Estimates for ideal, clean interfaces

Crystal  Functional  Remark  Work of separation [J/m²]
P-6m2 MoC(11-20) on I4/mcm CuAl2(110)  ML-estimated r²SCAN+rVV10  -  3.38
β-MoTe₂ (001) deposited on β-Zr₂N₂S (0001)  ML-estimated r²SCAN+rVV10  this method failed a lab check: work of separation  0.62
A15 Nb₃Te (111) deposited on TiSi₂ (001) [Fddd]  ML-estimated r²SCAN+rVV10  -  3.62
kagome CoSn (0001) deposited on cubic AuZn (100)  ML-estimated r²SCAN+rVV10  -  3.02
cubic Co₂MnSi (110) deposited on tetragonal SrAu₂O₄ (110)  ML-estimated r²SCAN+rVV10  this method failed a lab check: work of separation  3
hexagonal ZrNi₃ (101̄1) deposited on β-FeSi₂ (110)  ML-estimated r²SCAN+rVV10  this method failed a lab check: work of separation  4.59
trigonal Pr₂O₃ (0001) deposited on orthorhombic Ag₂SeO₄ (001)  ML-estimated r²SCAN+rVV10  -  1.38
Cmcm Y3Ge4(001) on Fd-3m Ti2C(111)  ML-estimated r²SCAN+rVV10  -  3.33
P63/mmc Co(10-11) on C2/m Gd3BiO3(100)  ML-estimated r²SCAN+rVV10  this method failed a lab check: work of separation  2.33
hexagonal Cr₂AlC (0001) deposited on trigonal CaCd₂As₂ (0001)  ML-estimated r²SCAN+rVV10  this method failed a lab check: work of separation  2.46
rhombohedral RbLaSe₂ (101̄4) deposited on monoclinic LuNbO₄ (110)  ML-estimated r²SCAN+rVV10  -  0.83
Fm-3m PtIn2(111) on Fm-3m RbF(100)  ML-estimated r²SCAN+rVV10  this method failed a lab check: work of separation  0.47
I4/mcm Hf2Si(101) on R-3m Ti5Al2C3(0001)  ML-estimated r²SCAN+rVV10  -  3.65
tetragonal FePt (001) deposited on hcp Er (101̄1)  ML-estimated r²SCAN+rVV10  -  4.19
B2 TiRe (100) deposited on hexagonal NbN (101̄0)  ML-estimated r²SCAN+rVV10  -  3.47
orthorhombic PtSi (101) deposited on orthorhombic ZrSi (001)  ML-estimated r²SCAN+rVV10  -  2.86
AlB2-type YbSi₂ (112̄1) deposited on monoclinic MgV₂O₆ (101̄)  ML-estimated r²SCAN+rVV10  this method failed a lab check: work of separation  1.32
NaTl-type LiGa (100) deposited on cubic LaMg₂ (110)  ML-estimated r²SCAN+rVV10  -  1.69
hexagonal NbN (101̄2) deposited on monoclinic MgGeO₃ (110)  ML-estimated r²SCAN+rVV10  this method failed a lab check: work of separation  2.1
cubic Xe (110) deposited on tetragonal AgInSe₂ (101)  ML-estimated r²SCAN+rVV10  -  0.18
fcc Pd (111) deposited on hexagonal BaAgSb (112̄0)  ML-estimated r²SCAN+rVV10  this method failed a lab check: work of separation  2.43
Pm-3m LiTl(110) on Im-3m Cr(110)  ML-estimated r²SCAN+rVV10  -  2.36
hexagonal Re (0001) deposited on cubic ZnSe (111)B  ML-estimated r²SCAN+rVV10  this method failed a lab check: work of separation  1.88
orthorhombic Ba₂ZnAs₂ (010) deposited on zircon-type TbVO₄ (100)  ML-estimated r²SCAN+rVV10  -  0.97